A machine-learned model estimated all of the following values to approximate the stated functional; they are not calculations or measurements. Some random noise has been added.

Modelling a cluster of three Be and one Te substituted next to a vacancy in Ge (Fd-3m) (remark: all defects neutral) with estimated HSE06, one finds that the overall binding energy is about 4.8 eV.
For reference, the estimated HSE06 binding energy (energy released when two neutral defects form a neutral pair) for a pair of adjacent defects in SiGe (F-43m) comprising Y at a site normally held by Si and the H interstitial is 2.27 eV.
When the Cu_Si substitutional defect as a nearest neighbour of Ta at an interstitial site in SiGe, ordered as zinc blende (the real alloy is random) is treated with estimated HSE06, the pairing energy (isolated neutral defects minus neutral pair, positive if bound) is 2.20 eV.
What does estimated HSE06 give for the interstitial trapping energy of the Cu_i defect bound to a vacancy whose nearest neighbours include one Zn in Ge (Fd-3m) (remark: all defects neutral)? 3.2 eV.
The estimated HSE06 prediction for the interstitial trapping energy (energy before capture minus energy after, neutral charge states throughout) of a monovacancy with one Te substituted in its first shell in silicon after capturing the vanadium interstitial is 2.8 eV.
For a system consisting of an interstitial C atom and a single Pt interstitial side by side in SiGe, the estimated HSE06 defect binding energy (pair and separate parts all uncharged, positive means bound) is 1.13 eV.
The value we adopt for the estimated HSE06 pair binding energy of a single Zn atom replacing Ge paired with Zn on the Ge sublattice at nearest-neighbour distance in SiGe, ordered as zinc blende (the real alloy is random) (remark: all defects neutral) is 0.6 eV.
Property: attachment energy (one extra neutral interstitial joining a neutral cluster, positive if bound); system: one S atom in an interstitial position trapped by the vacancy-dopant cluster N2V in Ge; estimated HSE06 value: 4.0 eV.
Note on La on the Si sublattice next to the Mg-on-Si substitution in SiGe: neutral binding energy (referenced to the two isolated neutral defects, positive if pairing is favoured) with estimated HSE06 is about 1.0 eV.
[estimated HSE06] The binding energy (drop in energy from two distant neutral defects to one neutral pair) for a single Cr interstitial immediately neighbouring a single Co interstitial in germanium is 1.2 eV.
Turning to an extra Ta atom between lattice sites added to the dopant-decorated vacancy SiV in germanium (remark: all defects neutral), the estimated HSE06 interstitial trapping energy amounts to about 3.7 eV.
We report the estimated HSE06 total cluster binding energy for a cluster of one Bi and one Al substituted next to a vacancy in germanium (remark: all defects neutral) as 2.33 eV.
Q: What is the estimated HSE06 neutral complex binding energy for the Co-on-Si substitution next to a single Cr atom replacing Ge in SiGe (F-43m)? A: 1.75 eV.
